Surrogate-model predictions

[estimated HSE06 hybrid DFT] wurtzite OZn, complex of substitutional nitrogen on the oxygen site and substitutional strontium on the zinc site (remark: shallow levels aren't counted): (0/3+) thermodynamic transition level below the conduction band edge = 1.97 eV
[ML-predicted HSE06 hybrid DFT] hexagonal GaN, complex of substitutional tantalum on the gallium site and a native gallium interstitial (remark: shallow levels aren't counted): (3+/5+) thermodynamic transition level below the conduction band edge = 2.28 eV
[surrogate HSE06 hybrid DFT] cubic O3Y2, complex of substitutional cadmium on the yttrium site and substitutional sulfur on the oxygen site (remark: shallow levels aren't counted): (−/+) thermodynamic transition level below the conduction band edge = 3.53 eV
[ML-estimated HSE06 hybrid DFT] α-quartz O2Si (P3221, trigonal), complex of substitutional carbon on the oxygen site and the vanadium interstitial (remark: shallow levels aren't counted): (−/0) thermodynamic transition level below the conduction band edge = 2.01 eV
[estimated HSE06 hybrid DFT] beta-Ga2O3 (C2/m, monoclinic), complex of substitutional nitrogen on the oxygen site and substitutional sodium on the gallium site (remark: shallow levels aren't counted): (2+/3+) thermodynamic transition level below the conduction band edge = 2.79 eV
[ML-HSE06 hybrid DFT] ferroelectric orthorhombic HfO2, complex of substitutional arsenic on the hafnium site and a native oxygen interstitial (remark: shallow levels aren't counted): (3−/−) thermodynamic transition level below the conduction band edge = 2.46 eV
[estimated HSE06 hybrid DFT] 4H-CSi, complex of substitutional indium on the silicon site and substitutional nitrogen on the silicon site (remark: shallow levels aren't counted): (0/+) thermodynamic transition level below the conduction band edge = 3.07 eV
[estimated HSE06 hybrid DFT] 2H-MoS2, complex of substitutional magnesium on the molybdenum site and substitutional oxygen on the sulfur site (remark: shallow levels aren't counted): (−/0) thermodynamic transition level below the conduction band edge = 1.08 eV